{"formula": "amorphous boron niobium oxide (B0.96Nb0.04O1.54)", "xc": "ML-r2SCAN+rVV10", "remark": "a learned potential made the glass", "formation energy [eV/atom]": -2.57}
{"formula": "a-Se-Te-Ga (30 at.% Te and 14 at.% Ga, balance Se)", "xc": "ML-r2SCAN+rVV10", "remark": "a learned potential made the glass", "formation energy [eV/atom]": -0.14}
{"formula": "amorphous Al-Cu alloy (6 at.% Cu, balance Al, mass density 1.889 g cm⁻³)", "xc": "ML-r2SCAN+rVV10", "remark": "a learned potential made the glass", "formation energy [eV/atom]": 0.13}
{"formula": "amorphous aluminum hafnium niobium silicon oxide (Al0.58Hf0.2Nb0.11Si0.11O1.765)", "xc": "ML-r2SCAN+rVV10", "remark": "a learned potential made the glass", "formation energy [eV/atom]": -3.24}
{"formula": "a-Si-Ge-O (cation ratio Si:Ge = 70:30)", "xc": "ML-r2SCAN+rVV10", "remark": "a learned potential made the glass", "formation energy [eV/atom]": -2.59}
{"formula": "amorphous tin gallium aluminum oxide (Sn0.39Ga0.34Al0.27O1.695)", "xc": "ML-r2SCAN+rVV10", "remark": "a learned potential made the glass", "formation energy [eV/atom]": -2.18}
{"formula": "amorphous Co-B-Hf alloy (24 at.% B and 6 at.% Hf, balance Co)", "xc": "ML-DFT (r2SCAN)", "remark": "a learned potential made the glass", "formation energy [eV/atom]": -0.06}
{"formula": "a-N-B-Ni (20 at.% B and 14 at.% Ni, balance N)", "xc": "ML-DFT (r2SCAN)", "remark": "a learned potential made the glass", "formation energy [eV/atom]": -0.31}
{"formula": "amorphous Co-P-Zr alloy (6 at.% P and 5 at.% Zr, balance Co)", "xc": "ML-DFT (r2SCAN)", "remark": "a learned potential made the glass", "formation energy [eV/atom]": 0.00}
{"formula": "amorphous tungsten gallium zinc oxide (W0.36Ga0.32Zn0.32O1.88)", "xc": "ML-r2SCAN+rVV10", "remark": "a learned potential made the glass", "formation energy [eV/atom]": -2.01}
{"formula": "a-P-Si-N (25 at.% Si and 12 at.% N, balance P, mass density 3.056 g cm⁻³)", "xc": "ML-r2SCAN+rVV10", "remark": "a learned potential made the glass", "formation energy [eV/atom]": 0.00}
{"formula": "a-S-Te-Ge (21 at.% Te and 9 at.% Ge, balance S)", "xc": "ML-r2SCAN+rVV10", "remark": "a learned potential made the glass", "formation energy [eV/atom]": 0.03}
{"formula": "a-Zr-Ti-O (cation ratio Zr:Ti = 75:25)", "xc": "ML-r2SCAN+rVV10", "remark": "a learned potential made the glass", "formation energy [eV/atom]": -3.59}
{"formula": "amorphous Ta71Ti23Si6 oxide", "xc": "ML-r2SCAN+rVV10", "remark": "a learned potential made the glass", "formation energy [eV/atom]": -3.08}
{"formula": "amorphous Ta82Ba10Nb8 oxide", "xc": "ML-r2SCAN+rVV10", "remark": "a learned potential made the glass", "formation energy [eV/atom]": -3.07}
{"formula": "a-Si-Zr-Hf (41 at.% Zr and 17 at.% Hf, balance Si)", "xc": "ML-DFT (r2SCAN)", "remark": "a learned potential made the glass", "formation energy [eV/atom]": -0.62}
{"formula": "amorphous Fe45Pb30Te25 oxide", "xc": "ML-r2SCAN+rVV10", "remark": "a learned potential made the glass", "formation energy [eV/atom]": -1.59}
{"formula": "amorphous Ti79Ca12B9 oxynitride with 31% N", "xc": "ML-r2SCAN+rVV10", "remark": "a learned potential made the glass", "formation energy [eV/atom]": -2.67}
{"formula": "a-Bi-Sc-La-O (cation ratio Bi:Sc:La = 56:32:12)", "xc": "ML-r2SCAN+rVV10", "remark": "a learned potential made the glass", "formation energy [eV/atom]": -2.37}
{"formula": "a-Ge-Te-As (30 at.% Te and 23 at.% As, balance Ge)", "xc": "ML-r2SCAN+rVV10", "remark": "a learned potential made the glass", "formation energy [eV/atom]": 0.10}
{"formula": "a-SrSiON (23.8 at.% Sr, 22 at.% Si, 27.1 at.% O and 27.1 at.% N)", "xc": "ML-r2SCAN+rVV10", "remark": "a learned potential made the glass", "formation energy [eV/atom]": -2.20}
{"formula": "amorphous Ca-Zr-B-Mg alloy (19 at.% Zr, 6 at.% B and 5 at.% Mg, balance Ca)", "xc": "ML-DFT (r2SCAN)", "remark": "a learned potential made the glass", "formation energy [eV/atom]": 0.11}
{"formula": "amorphous zinc tin indium germanium oxide (Zn0.71Sn0.18In0.07Ge0.04O1.255)", "xc": "ML-r2SCAN+rVV10", "remark": "a learned potential made the glass", "formation energy [eV/atom]": -1.63}
{"formula": "amorphous niobium yttrium hafnium zirconium oxide (Nb0.39Y0.28Hf0.25Zr0.08O2.055)", "xc": "ML-r2SCAN+rVV10", "remark": "a learned potential made the glass", "formation energy [eV/atom]": -3.42}